# Machine-learning estimates

[ML-r2SCAN+rVV10] RbKPb2Cl6 (P1): ΔE_f = -1.75 eV per atom
[ML-r2SCAN meta-GGA] Cu2Ga9Ta4La6 (Cmcm): Drude plasma energy ħΩ_p = 1.82 eV
[ML-r2SCAN meta-GGA] Ga4Pr2Sc5 (Pbam): G-modulus = 40.7 GPa
[ML-HSEsol] V2CaO6 (C2/m): ΔE_f = -2.74 eV per atom
[ML-RPBE] Th5Zr(511) surface (Cmmm): OH adsorption energy (RPBE) = -1.86 eV
[ML-r2SCAN meta-GGA] In5AgS8 (C2): valence-band hole effective mass = 1.27 m_e
[ML-r2SCAN meta-GGA] Nb3Hf electrode on a-ZrO2 (remark: a learned potential made the glass; this method failed a lab check): effective metal work function = 3.84 eV
[ML-HSE06 hybrid DFT] Fe2Ba2O5 (Pbcm): electronic contribution to the dielectric constant = 4.31
[ML-r2SCAN meta-GGA] SnHgAg2S4(112) surface (I-42m): surface energy σ = 0.37 J m⁻²
[ML-r2SCAN+U] Co3Ni2W2O15 (P-1): bulk modulus B = 109 GPa
[ML-r2SCAN+rVV10 with HSE06 band edges] ScAl3(100) (Pm-3m)/BaB2O4(11-20) (R3c) interface (remark: this method failed a lab check): E_c − E_F at the interface = 1.37 eV
[ML-r2SCAN meta-GGA] Mg2OTe(103) surface (I-42d): valence band maximum below the vacuum level = 4.97 eV
[ML-r2SCAN with HSE06 band edges] NbO5As (P212121), O vacancy defect, in the growth that favours it most (remark: further charges may be stable): formation energy for E_F in the middle of the band gap = 0.32 eV
[ML-r2SCAN+rVV10] RuAl(100) (Pm-3m)/WC(10-10) (P-6m2) junction, lattice match 2 (remark: this method failed a lab check): work of separation = 6.18 J m⁻²
[ML-r2SCAN+rVV10 with HSE06 band edges] La2Zr2O7(110) (Fd-3m) on KErTe2(11-20) (R-3m), lattice match 2 (remark: 4f levels left out): valence-band edge of La2Zr2O7 above that of KErTe2 = -3.02 eV
[ML-r2SCAN meta-GGA] W3TiCu3O11 (Cc): bulk modulus B = 187 GPa